Surrogate-model predictions

At the estimated HSE06 level, the Ni_i defect immediately neighbouring substitutional B on the As site in zinc-blende BAs (remark: shallow levels aren't counted) shows a (-1/-2) level measured from the valence band maximum of 1.04 eV.
According to surrogate HSE06, the nearest-neighbour configuration of substitutional C on the Mo site and Na at an interstitial site in 2H-MoS2 in P63/mmc has an energy released by the reaction C_Mo(-2) + Na_i(+1) → C_Mo–Na_i(-1) of 1.34 eV.